ML estimates for real and hypothetical materials:

formula	space group	method	static dielectric constant κ
tetragonal DyNbO4	-	ML-DFT (r2SCAN)	18.9
ScSi2O7	P21	ML-r2SCAN+U, with HSE06's ε∞	6.54